A fitted model's guesses for real and hypothetical materials (not simulated directly)

Crystal	Symmetry	System	Functional	Result
Sr5CuRh2Au2O10	P21	-	ML-r2SCAN shifted to the HSE06 gap	ideal solar cell efficiency for a 0.5 μm thick absorber with direct absorption only 16 %
CaSeS2	P-421m	-	ML-r2SCAN+rVV10	estimated smallest valence-to-conduction band separation at the same k-point 1.6 eV
Gd2SnS5	Pbam	at 300 K	ML-DFT (r2SCAN)	lattice thermal conductivity 3.4 W/mK
Sr3CaHf4O12	Pm	-	ML-DFT (r2SCAN)	v_m 4.0 km/s